Predictions of a model fitted to DFT for real and hypothetical materials.

[ML-DFT-r2SCAN] Ag2S4Tl2Zr [C2/m, monoclinic]: formation energy per atom = -0.83 eV/atom
[ML-DFT-r2SCAN] amorphous SiO2/HfO2 with an oxide layer of 75% Sr and 25% Sn (remark: a learned potential made the glass; this method failed a lab check; the HfO2 is largely crystalline): threshold voltage shift ΔVth = -0.914 V
[ML-DFT-HSE06] CaGa2Pd2 [P4/nmm, tetragonal]: predicted electronic band gap = 0.00 eV
[ML-DFT-r2SCAN] Ge2In3Te6 [P-31c, trigonal]: formation energy per atom = -0.27 eV/atom
[ML-HSE06 + spin-orbit coupling] Ga0.375Al0.625As–GaP0.3125As0.6875 heterointerface, pseudomorphic on GaAs(001) (remark: this method failed a lab check): valence band step from the second layer to the first layer = -0.27 eV
[ML-r²SCAN+rVV10] MgOSc2 [P63/mmc, hexagonal]: G = 47.9 GPa
[ML-r²SCAN with HSE06 band edges] Ag3KS2 [C2/m, monoclinic], Ba substituting for K (remark: further charges may be stable): ε(+1/0) − Ev = 1.07 eV
[ML-DFT-r2SCAN] (132)-oriented Ruddlesden-Popper Ca3O7Ti2 surface: surface formation energy = 1.15 J/m2
[ML-DFT-r2SCAN] (112)-oriented Au8Ca3Ga3Sr2 surface [P-4m2, tetragonal]: surface formation energy = 0.71 J/m2
[ML-DFT-r2SCAN] Tm4VP3O16 [I41/a]: r2SCAN-calculated ε_inf = 3.86
[ML-r²SCAN+U] NpO6RhY [P-31c, trigonal]: compression modulus = 154 GPa
[ML-DFT-r2SCAN] TaNi3Te4 [P-43m]: Drude plasma frequency = 1.92 eV
[ML-r²SCAN+rVV10 with HSE06 band edges] La2O2S(0001)/Ba3V2O8(0001) interface: valence band step from the substrate to the film = 1.76 eV
[ML-r²SCAN+rVV10] BaNbReO7 [P21]: formation energy per atom = -2.62 eV/atom
[ML-r²SCAN+rVV10] amorphous La60Ba40 oxide (remark: a learned potential made the glass): mass density = 5.78 g/cm3
[ML-r²SCANh] AsBeKO4 [I-4, tetragonal]: ε(0) = 5.93